## amorphous germanium-antimony-selenium (10 at.% Ge, 40 at.% Sb and 50 at.% Se)
ML-r²SCAN+D3 results
remark: a learned potential made the glass
predicted E_g excluding tail states: 1.30 eV

## amorphous silicon magnesium strontium oxynitride (Si0.37Mg0.35Sr0.28O0.758N0.408)
ML-DFT-r2SCAN results
remark: a learned potential made the glass
predicted band gap including tail states: 2.64 eV

## amorphous silicon aluminum oxynitride (Si0.58Al0.42O1.583N0.138)
ML-DFT-HSE06 results
remark: a learned potential made the glass
predicted band gap including tail states: 5.01 eV

## a-Si0.43Al0.26Ta0.24Ti0.07O1.99
ML-DFT-r2SCAN results
remark: a learned potential made the glass
predicted band gap including tail states: 3.37 eV

## a-Al0.66Sc0.23Si0.11O1.55
ML-DFT-HSE06 results
remark: a learned potential made the glass
predicted band gap including tail states: 5.43 eV

## amorphous Y52As42Ti6 oxynitride with 12% N
ML-DFT-r2SCAN results
remark: a learned potential made the glass
predicted band gap including tail states: 3.09 eV

## a-Ge0.74Sr0.14Ti0.12O1.86
ML-DFT-r2SCAN results
remark: a learned potential made the glass
predicted band gap including tail states: 3.49 eV

## amorphous silicon aluminum oxynitride (Si0.7Al0.3O1.323N0.352)
ML-DFT-r2SCAN results
remark: a learned potential made the glass
predicted band gap including tail states: 3.91 eV

## a-S0.46As0.29Ge0.15Si0.1
ML-r²SCAN+D3 results
remark: a learned potential made the glass
predicted E_g excluding tail states: 1.88 eV

## amorphous S14Te86
ML-DFT-HSE06 results
remark: a learned potential made the glass
predicted E_g excluding tail states: 1.16 eV

## a-Si0.77Mg0.23Ox
ML-DFT-HSE06 results
remark: a learned potential made the glass
predicted band gap including tail states: 5.62 eV

## a-S0.64As0.26Si0.1
ML-r²SCAN+D3 results
remark: a learned potential made the glass
predicted E_g excluding tail states: 2.36 eV